crystal & symmetry & case & functional & ionization energy [eV] \\
\hline
CaZnCd$_2$Hg$_2$O$_6$ & I4$_1$/a & (2 1 1)-oriented surface, from the bulk band edges & ML-DFT (r2SCAN) & 5.34 \\